Estimated by a model fitted to DFT

We ran estimated HSE06 on the F_O substitutional defect in the first coordination shell of a single Zn atom replacing Sn in alpha-SnO and found that its binding energy for F_O(+1) + Zn_Sn(-2) → F_O–Zn_Sn(-1) is 0.69 eV.